Surrogate-model predictions

According to ML-estimated HSE06 hybrid DFT, C on B's site next to interstitial Ni in h-BN in P63/mmc has a binding energy (positive if they attract) (C_B(0) + Ni_i(-1) → C_B–Ni_i(-1)) of 2.14 eV.
At the ML-estimated HSE06 hybrid DFT level, F on N's site next to O on Si's site in Si2N2O in Cmc21 shows a binding energy (positive if they attract) (F_N(+1) + O_Si(0) → F_N–O_Si(+1)) of 4.02 eV.
According to ML-estimated HSE06 hybrid DFT, the complex formed by P at the As position and N at the As position in GaAs has a binding energy (positive if they attract) (Fermi level at the conduction band's bottom) of -0.02 eV.
According to ML-predicted HSE06 hybrid DFT, the complex formed by Cu in an interstitial position and a missing O atom in α-quartz SiO₂ in #154 has a binding energy (positive if they attract) (v_O(0) + Cu_i(0) → v_O–Cu_i(0)) of 1.78 eV.
According to ML-predicted HSE06 hybrid DFT, the complex formed by Co in an interstitial position and a substitutional Pd impurity in Si has a binding energy (positive if they attract) (Fermi level at the valence band's top) of 0.19 eV.
At the estimated HSE06 hybrid DFT level, C on Ti's site next to S on O's site in anatase TiO2 in I41/amd shows a binding energy (positive if they attract) (C_Ti(0) + S_O(+8) → C_Ti–S_O(+8)) of 2.25 eV.
According to ML-predicted HSE06 hybrid DFT, the complex formed by Li in an interstitial position and Ba at the Ca position in CaF₂ in #225 has a binding energy (positive if they attract) (between neutral defects) of 0.18 eV.
At the surrogate HSE06 hybrid DFT level, C on O's site next to interstitial Cl in bixbyite In2O3 in Ia-3 shows a binding energy (positive if they attract) (C_O(+2) + Cl_i(+1) → C_O–Cl_i(+3)) of 0.05 eV.
At the ML-HSE06 hybrid DFT level, the complex formed by Mg at the Hf position and F at the O position in zircon-type HfSiO₄ shows a binding energy (positive if they attract) (Fermi level at the valence band's top) of 0.28 eV.
At the estimated HSE06 hybrid DFT level, the complex formed by F in an interstitial position and a missing N atom in GaN shows a binding energy (positive if they attract) (v_N(+1) + F_i(+1) → v_N–F_i(+2)) of 2.65 eV.
At the surrogate HSE06 hybrid DFT level, the complex formed by Ga at the P position and Ba at the In position in InP shows a binding energy (positive if they attract) (Ba_In(-1) + Ga_P(-1) → Ba_In–Ga_P(-2)) of -0.22 eV.
At the ML-predicted HSE06 hybrid DFT level, Fe on Zr's site next to Ga on O's site in monoclinic ZrO2 in P21/c shows a binding energy (positive if they attract) (between neutral defects) of 3.58 eV.